{"compound": "Ba(110) on Si3N4(10−10) (β-silicon nitride structure)", "method": "ML-r2SCAN+rVV10", "remark": "this method failed a lab check", "reversible work per unit area to separate the interface into two free surfaces [J m-2]": 2.3}
{"compound": "Bi(0001) on MoN(10−10) (δ-MoN structure)", "method": "ML-r2SCAN+rVV10", "remark": "this method failed a lab check", "reversible work per unit area to separate the interface into two free surfaces [J m-2]": 0.6}
{"compound": "Al(111)/TiO2-ended SrTiO3(001) (cubic perovskite structure)", "method": "ML-r2SCAN+rVV10", "remark": "this method failed a lab check", "reversible work per unit area to separate the interface into two free surfaces [J m-2]": 1.3}
{"compound": "Co(0001)/Na2O(111) (antifluorite structure)", "method": "ML-r2SCAN+rVV10", "remark": "this method failed a lab check", "reversible work per unit area to separate the interface into two free surfaces [J m-2]": 0.6}
{"compound": "Pb(001)/WO3(010) (monoclinic tungsten trioxide structure)", "method": "ML-r2SCAN+rVV10", "remark": "this method failed a lab check", "reversible work per unit area to separate the interface into two free surfaces [J m-2]": 0.5}
{"compound": "CuAu(101)/Ti-ended CaTiO3(010) (orthorhombic perovskite structure)", "method": "ML-r2SCAN+rVV10", "remark": "this method failed a lab check", "reversible work per unit area to separate the interface into two free surfaces [J m-2]": 1.0}
{"compound": "AgMg(110)/V-ended VB2(0001) (aluminium diboride structure)", "method": "ML-r2SCAN+rVV10", "remark": "this method failed a lab check", "reversible work per unit area to separate the interface into two free surfaces [J m-2]": 3.2}
{"compound": "Ni(001)/MoB(112) (α-MoB structure)", "method": "ML-r2SCAN+rVV10", "remark": "this method failed a lab check", "reversible work per unit area to separate the interface into two free surfaces [J m-2]": 4.7}
{"compound": "Pb(111)/IrO2(100) (rutile structure)", "method": "ML-r2SCAN+rVV10", "remark": "this method failed a lab check", "reversible work per unit area to separate the interface into two free surfaces [J m-2]": 1.9}
{"compound": "Al(111)/Zr-ended CaZrO3(010) (orthorhombic perovskite structure)", "method": "ML-r2SCAN+rVV10", "remark": "this method failed a lab check", "reversible work per unit area to separate the interface into two free surfaces [J m-2]": 1.2}
{"compound": "Cd(0001) on NiGe(011) (MnP structure)", "method": "ML-r2SCAN+rVV10", "remark": "this method failed a lab check", "reversible work per unit area to separate the interface into two free surfaces [J m-2]": 1.4}
{"compound": "Ag(111)/PtSi(011) (MnP structure)", "method": "ML-r2SCAN+rVV10", "remark": "this method failed a lab check", "reversible work per unit area to separate the interface into two free surfaces [J m-2]": 2.1}